Machine-learning estimates for known or invented materials.

ML-HSE run on CsK3Mg4F12 (Cmcm) finished: estimated energy band gap = 9.0 eV
ML-HSE run on TeBC (P-6m2) finished: estimated energy band gap = 0.2 eV
ML-HSE run on Rh5Al3Mn2Sr2Se16 (P2) finished: estimated energy band gap = 1.4 eV
ML-HSE run on CaCMnO4 (P4_122) finished: estimated energy band gap = 4.9 eV
ML-HSE run on ordered Cs0.375Rb0.125K0.5Br (R-3m) finished: estimated energy band gap = 5.6 eV
ML-HSE run on GeMoSe5 (P2_1/c) finished: estimated energy band gap = 1.5 eV
ML-DD-RSH-CAM with spin-orbit coupling run on C11H13N5 (P-1) finished: estimated energy band gap = 5.8 eV
ML-HSE run on Pr2Mn3O9 (praseodymium manganese oxide) (P2_1) (remark: 4f levels left out) finished: estimated energy band gap = 2.5 eV
ML-GW (G0W0 from r2SCAN) run on ordered InPbSe1.5S1.5 (P-31m) finished: estimated energy band gap = 0.6 eV
ML-HSE run on CuBa2Si2S7 (C2/c) finished: estimated energy band gap = 1.2 eV
ML-HSE run on CuMgLiRa3Se5 (P3m1) finished: estimated energy band gap = 2.1 eV
ML-HSE run on CaHg2ZnF8 (calcium mercury zinc fluoride) (I-4m2) finished: estimated energy band gap = 4.1 eV